Rough figures, taken from calculations and perturbed at random

hexagonal BN, Al on B's site next to O on N's site | approximate HSE06 | E_B (neutral): 1.68 eV
bixbyite In2O3 (Ia-3), C_O substitution paired with substitutional silicon on the indium sublattice | approximate HSE06 (remark: C_O–Si_In(+4) has rearranged away from the named sites; the host may rearrange around C_O(+4)) | charge-conserving binding energy for C_O(+4) + Si_In(+1) + e⁻ → C_O–Si_In(+4): 1.4 eV
diamond-cubic Ge (Fd-3m), In on the Ge sublattice immediately neighbouring the F_i defect | approximate HSE06 | binding energy (positive if they attract) (In_Ge(-1) + F_i(-1) → In_Ge–F_i(-2)): -0.52 eV
4H-SiC, Sc_Si-V_C complex | approximate HSE06 | binding energy (positive if they attract) (Sc_Si(-1) + v_C(+2) → Sc_Si–v_C(+1)): 2.41 eV
crystalline InGaZnO4, with Ga and Zn ordered in rows, vacant Ga site next to an O vacancy | approximate HSE06 (remark: v_Ga(-2) can rearrange into a lower defect; v_Ga can rearrange into a lower defect) | energy released by the reaction v_Ga(-2) + v_O(+2) → v_Ga–v_O(0): 2.59 eV
sinoite (Si2N2O), Al on Si's site next to Al on Si's site | approximate HSE06 | binding energy (positive if they attract) (Fermi level at the conduction band's bottom): -0.95 eV
C (Fd-3m), extra, interstitial carbon atom beside nitrogen at a carbon site | approximate HSE06 | complex binding energy with E_F at mid-gap: 4.85 eV
ZnTe (F-43m), complex of N substituting for Te and a vacancy on the Zn site | approximate HSE06 (remark: N_Te–v_Zn(+2) can rearrange into a lower defect; the host may rearrange around N_Te–v_Zn(+2); N_Te–v_Zn can rearrange into a lower defect) | binding energy (positive if they attract) (N_Te(-1) + v_Zn(0) + 3 h⁺ → N_Te–v_Zn(+2)): 0.51 eV
zinc-blende InP, complex of a hydrogen atom at an interstitial site and a hydrogen interstitial | approximate HSE06 | neutral binding energy: 2.77 eV
quartz (SiO2) (P3221), nearest-neighbour configuration of Zr on the Si sublattice and C at a site normally held by Si | approximate HSE06 | binding energy (positive if they attract) (C_Si(0) + Zr_Si(0) → C_Si–Zr_Si(0)): 0.59 eV
Hf0.5Zr0.5O2 in hafnia's polar orthorhombic form, with Hf and Zr in alternate (001) planes, 1NN complex of La occupying one Hf site with substitutional Ta on the Hf site | approximate HSE06 | binding energy (positive if they attract) (La_Hf(-1) + Ta_Hf(-1) → La_Hf–Ta_Hf(-2)): 0.28 eV
hexagonal La2O3 (P-3m1), nearest-neighbor pair of a missing La atom and Zr replacing a La atom | approximate HSE06 (remark: the host may rearrange around Zr_La–v_La(-4); Zr_La–v_La(-4) may not be converged) | binding energy (positive if they attract) (Zr_La(-1) + v_La(-3) → Zr_La–v_La(-4)): -0.21 eV
m-ZrO2, Ga at a Zr site paired with Sc on the Zr site | approximate HSE06 (remark: the host may rearrange around Ga_Zr–Sc_Zr(0)) | binding energy (positive if they attract) (between neutral defects): 1.69 eV
hexagonal GaN, O in place of one N atom next to P in place of one N atom | approximate HSE06 | binding energy when E_F lies at mid-gap: -0.12 eV
diamond cubic Si (Fd-3m), Cr at an interstitial site as a nearest neighbour of Ga substituting for Si | approximate HSE06 | binding energy (positive if they attract) (between neutral defects): 1.59 eV
wurtzite AlN (P63mc), nearest-neighbour pair of C at a site normally held by N and Ca on the Al sublattice | approximate HSE06 | binding energy (positive if they attract) (between neutral defects): 1.24 eV